Values estimated by a neural network (not simulated directly):

compound; space group; theory; remark; top zone-centre optical mode [cm^-1]
CdZn3Sn4Sb8; P-4, No. 81; ML-r2SCANh; without LO-TO splitting; 199
MgCr2Ge4O12; C2; ML-r2SCAN+U; without LO-TO splitting; 907
LiCdBO3 (lithium cadmium borate); P-1, No. 2; ML-DFT (r2SCAN); without LO-TO splitting; 1279
Ac7Mo7O30; R-3, No. 148; ML-PBEsol+U; without LO-TO splitting; 854
ZnGa2SnN4; Pna21; ML-DFT (r2SCAN); without LO-TO splitting; 702
Y2SnS5; Pbam, No. 55; ML-DFT (r2SCAN); without LO-TO splitting; 339
caesium bismuth bromide perovskite; -; ML-r2SCAN+rVV10; without LO-TO splitting; 188
BaCdV2O7; I-4; ML-DFT (r2SCAN); without LO-TO splitting; 928
CsTiVF6; Imma, No. 74; ML-r2SCAN+U; without LO-TO splitting; 552
CoFe2Se4; Cm, No. 8; ML-DFT (r2SCAN); without LO-TO splitting; 254
RuSi31; I-43m, No. 217; ML-HSE06+D3; without LO-TO splitting; 517
Ta2GeC; P63/mmc, No. 194; ML-DFT (r2SCAN); without LO-TO splitting; 646
LiBi3Ru2; P-6m2, No. 187; ML-DFT (r2SCAN); without LO-TO splitting; 305
BVO4; I41/amd; ML-DFT (r2SCAN); without LO-TO splitting; 1066
Nb4UTe4; Pbam, No. 55; ML-r2SCAN+rVV10; without LO-TO splitting; 245
TlFe5Te8; Cm; ML-DFT (r2SCAN); without LO-TO splitting; 248
RbBa4VNi2O12; Cm, No. 8; ML-r2SCAN+U; without LO-TO splitting; 855
LiSc(SeO4)2; I-4; ML-DFT (r2SCAN); without LO-TO splitting; 870
MgIrAsO6; P-31c, No. 163; ML-DFT (r2SCAN); without LO-TO splitting; 724
CdSnP14; Pnma; ML-r2SCAN+rVV10; without LO-TO splitting; 477
Li3Sc2VO6; P-1, No. 2; ML-r2SCAN+U; without LO-TO splitting; 647
Si3BP5; Cm, No. 8; ML-r2SCAN+rVV10; without LO-TO splitting; 697
BaAg5; P6/mmm; ML-DFT (r2SCAN); without LO-TO splitting; 163
Ca3LaH9; P-3m1, No. 164; ML-DFT (r2SCAN); without LO-TO splitting; 1269
Pd6Cu5S; Immm, No. 71; ML-DFT (r2SCAN); without LO-TO splitting; 298
PdRu2As2; I4/mmm, No. 139; ML-DFT (r2SCAN); without LO-TO splitting; 279
Cs12Ta3NbTe8S8; Fmm2, No. 42; ML-r2SCAN+rVV10; without LO-TO splitting; 443
Na4AgAuAs2; C2/m, No. 12; ML-DFT (r2SCAN); without LO-TO splitting; 245
Mg2BiAuCl16; P4/mmm, No. 123; ML-r2SCAN+rVV10; without LO-TO splitting; 421
Mg3Sc2AlZn3Ni3; P4/nmm, No. 129; ML-DFT (r2SCAN); without LO-TO splitting; 328
RaAgTiTaO6; F-43m, No. 216; ML-hybrid DFT (HSE06); without LO-TO splitting; 858
BaHgGeS4; Ama2, No. 40; ML-r2SCAN+rVV10; without LO-TO splitting; 419